Estimated by a model fitted to DFT

estimated HSE06 run on zircon, ZrSiO4, Nb on Si's site next to Sr on Zr's site (remark: shallow levels aren't counted) finished: depth of the +1/-1 level below the CBM = 5.63 eV
estimated HSE06 run on 4H-SiC, first-neighbour pair formed by Co occupying one Si site and a vacancy on the C sublattice finished: binding energy associated with Co_Si(-2) + v_C(0) → Co_Si–v_C(-2) = 2.25 eV
ML-r2SCAN run on silicon, Re interstitial in charge state +2 finished: migration barrier = 1.64 eV
ML-predicted HSE06 run on zinc-blende CdTe, Si-on-Cd substitution immediately neighbouring Sc on the Cd sublattice (remark: shallow levels aren't counted) finished: +3/+1 thermodynamic level (from VBM) = 1.02 eV
ML-estimated HSE06 run on ferroelectric orthorhombic HfO2, K occupying one Hf site and one C atom in place of a host O atom on neighbouring sites (remark: shallow levels aren't counted) finished: +1/-1 ionization level above the VBM = 3.55 eV
ML-estimated r2SCAN run on rock-salt TiC, vacancy-assisted Zn on C sites (with V_C) finished: long-range migration barrier = 4.77 eV
estimated HSE06 run on HfZrO4 (Pc), Sr on Hf's site next to Ti on Hf's site, an ordered alloy (remark: shallow levels aren't counted) finished: depth of the -2/-3 level below the CBM = 1.37 eV
ML-estimated HSE06 run on 2H-MoS2 (P63/mmc), first-neighbour pair formed by N occupying one S site and the Na_Mo substitutional defect (remark: shallow levels aren't counted) finished: -1/-2 thermodynamic level (from VBM) = 0.72 eV
ML-estimated HSE06 run on cubic diamond (C), Co_i-K_i pair finished: complex binding energy with E_F at mid-gap = -0.82 eV
ML-estimated HSE06 run on WSe2 (P63/mmc), Te migration by the interstitial mechanism, bulk 2H, charge -2 finished: kinetic barrier to long-range diffusion = 1.48 eV
ML-estimated HSE06 run on zinc-blende GaAs (F-43m), Al_Ga-I_As pair finished: binding energy of the pair in charge state +2 = 0.03 eV
ML-estimated HSE06 run on fluorite CaF2, Mg_Ca-Cl_i complex (remark: shallow levels aren't counted) finished: 0/-1 level, VBM-referenced = 4.4 eV